These calculated values have been blurred a little, so none is exact.

The short answer is that the approximate HSE06 hybrid DFT partition energy (inside Si less inside Si0.75Ge0.25) for Sn substituting for Ge or Si at the Si/Si0.75Ge0.25(001) interface (1.66×10¹⁴ per cm²) (remark: the alloy is an ordered stand-in) is 0.03 eV.
For the electron barrier from the first layer into the second for In0.9375Al0.0625P/In0.8125Ga0.1875As0.25P0.75 on InP(001), the approximate HSE06 + spin-orbit coupling value is 0.0 eV.
Approximate HSE06 hybrid DFT predicts the binding energy (positive if they attract) (between neutral defects) for P on Si's site next to interstitial H in 3C-SiC (F-43m) to be 1.6 eV.
For the rhombohedral TlBiS2(0001)/rhombohedral RbHoSe2(0001) heterointerface (remark: 4f levels left out), the approximate r²SCAN+rVV10 with HSE06 band edges valence offset (film less substrate) is 0.61 eV.
Question: For La on Hf's site next to interstitial Li in monoclinic HfO2 (P21/c) (remark: some electrons of La_Hf–Li_i(-1) may be the host's own; some electrons of La_Hf–Li_i(-2) may be the host's own), what is the transition level above valence band (-1/-2) in approximate PBE0? Answer: 6.2 eV.
Within the approximate HSE06 + spin-orbit coupling approximation, the segregation energy from the bulk for substitutional Sb on Si site 1 (1 Ti and 3 Si neighbors) in the film of the amorphous Ti0.50Si0.50/Si contact (sample 10) takes the value about -0.81 eV.
The predicted binding energy (positive if they attract) (Zn_Al(0) + Zn_Al(0) → Zn_Al–Zn_Al(0)) for the Zn_Al–Zn_Al pair in α-aluminum oxide (R-3c), using approximate r2SCAN meta-GGA, is 0.4 eV.
The approximate r²SCAN (Ansatz, on VASP's structure) prediction for the segregation energy from the bulk of the Ga-doped a-Ti0.50(Si,Ge)0.50/Si0.5Ge0.5 contact stack (wide sample 4, dopant occupying Ge site 15 in the film, next to 5 Ti, 2 Ge and 2 Si) is about -0.8 eV.
The approximate r²SCAN+rVV10 with HSE06 band edges prediction for the conduction offset (film less substrate) of the β-BaO2H2(001)/triclinic HfZrO4(101) [baddeleyite (-101)] heterointerface is 2.12 eV.
